Neural-network predictions for possibly hypothetical materials (not first-principles results):

SrMo2O4 (Fd-3m) by ML-DFT (r2SCAN) → formation energy per atom -2.18 eV/atom
CaAl2O4 (#227) by ML-r²SCAN+U (remark: without LO-TO splitting) → highest optical phonon frequency at Γ 772 cm-1
nitinol/β-Ga2O3(-201) Schottky contact by ML-r²SCAN with HSE06 band edges (remark: this method failed a lab check) → n-SBH -0.29 eV
bowieite (Rh2S3), (021)-oriented surface by ML-DFT (r2SCAN) → surface energy σ 1.08 J/m^2
interface between rhodium(001) and scheelite-type YLF(101) by ML-r²SCAN+rVV10 with HSE06 band edges → n-SBH 4.56 eV
BaZn3CoSi2Pt14 (#65) by ML-DFT (r2SCAN) → bulk modulus K 192 GPa
amorphous In0.67Ge0.33O1.665 by ML-r²SCAN+rVV10 (remark: a learned potential made the glass) → elastic modulus (E) 97 GPa
Ta2RhGa3 (P63/mmc) by ML-DFT (r2SCAN) → estimated energy band gap 0.00 eV
BeGa2SnAs4 (#82) by ML-DFT (r2SCAN) → shear modulus G 46.4 GPa
Ba2As (#139) by ML-r²SCAN+rVV10 (remark: without LO-TO splitting) → highest optical phonon frequency at Γ 119 cm-1
NiCu2 (#70), (Cu_Ni + Ni_Cu) defect complex, charge: 0 by ML-DFT (r2SCAN) → swap energy ΔE_swap for two nearby atoms -0.06 eV
CaPrHo (#62) by ML-DFT (r2SCAN) → ħω_p 1.77 eV